Estimated by a model fitted to DFT

Formula & Space group & System & Method & Remark & Result \\
\hline
hexagonal gallium nitride & - & complex formed by substitutional tin on the gallium site and substitutional tantalum on the gallium site & ML-estimated HSE06 hybrid DFT & shallow levels aren't counted & ε(2+/+) − E$_v$ 2.46 eV \\
bixbyite indium(III) oxide & Ia$\bar{3}$ & complex formed by substitutional arsenic on the oxygen site and substitutional zirconium on the indium site & estimated HSE06 hybrid DFT & shallow levels aren't counted & ε(6+/4+) − E$_v$ 0.97 eV \\
rock-salt magnesium oxide & - & complex formed by substitutional beryllium on the magnesium site and substitutional germanium on the magnesium site & surrogate HSE06 hybrid DFT & shallow levels aren't counted & ε(0/2-) − E$_v$ 5.94 eV \\
m-hafnia & - & complex formed by substitutional lanthanum on the hafnium site and interstitial oxygen & ML-HSE06 hybrid DFT & shallow levels aren't counted & ε(0/-) − E$_v$ 1.26 eV \\
β-Ga2O3 & C2/m & P on O's site next to interstitial O & ML-HSE06 hybrid DFT & shallow levels aren't counted & ε(+/-) − E$_v$ 3.21 eV \\
C & Fd-3m & Ga on C's site next to P on C's site & ML-predicted HSE06 hybrid DFT & shallow levels aren't counted & ε(2+/+) − E$_v$ 0.03 eV \\
4H-silicon carbide & - & complex formed by cobalt at an interstitial site and nitrogen at an interstitial site & ML-predicted HSE06 hybrid DFT & shallow levels aren't counted & ε(+/0) − E$_v$ 1.51 eV \\
theta-Al2O3 & C2/m & Se on O's site next to Y on Al's site & estimated HSE06 hybrid DFT & shallow levels aren't counted & ε(+/0) − E$_v$ 1.68 eV \\
rutile titanium dioxide & - & complex formed by substitutional copper on the titanium site and substitutional silicon on the titanium site & ML-predicted HSE06 hybrid DFT & shallow levels aren't counted & ε(2-/3-) − E$_v$ 1.83 eV \\
ordered Hf$_{0.5}$Zr$_{0.5}$O$_2$ & Pc & complex formed by substitutional gallium on the hafnium site and substitutional germanium on the zirconium site, an ordered alloy & estimated HSE06 hybrid DFT & shallow levels aren't counted & ε(-/3-) − E$_v$ 4.3 eV \\
diamond cubic silicon & Fd$\bar{3}$m & complex formed by cobalt at an interstitial site and iron at an interstitial site & ML-HSE06 hybrid DFT & shallow levels aren't counted & ε(+/0) − E$_v$ 1.02 eV \\
monoclinic zirconium dioxide & - & complex formed by substitutional indium on the zirconium site and copper at an interstitial site & ML-HSE06 hybrid DFT & shallow levels aren't counted & ε(2+/+) − E$_v$ 0.65 eV \\
α-quartz germania & - & complex formed by substitutional tantalum on the germanium site and substitutional yttrium on the germanium site & ML-predicted HSE06 hybrid DFT & shallow levels aren't counted & ε(+/0) − E$_v$ 1.33 eV \\
InGaZnO4 & P2/m & Ag on Ga's site next to Mn on Zn's site, an ordered alloy & ML-predicted HSE06 hybrid DFT & shallow levels aren't counted & ε(-/2-) − E$_v$ 2.05 eV \\
rhombohedral perovskite LAO & - & complex formed by substitutional zirconium on the aluminum site and hydrogen at an interstitial site & surrogate HSE06 hybrid DFT & shallow levels aren't counted & ε(2+/0) − E$_v$ 3.9 eV \\
wurtzite zinc oxide & - & complex formed by substitutional gallium on the oxygen site and a vacancy on the zinc sublattice & surrogate HSE06 hybrid DFT & shallow levels aren't counted & ε(4+/3+) − E$_v$ 0.24 eV \\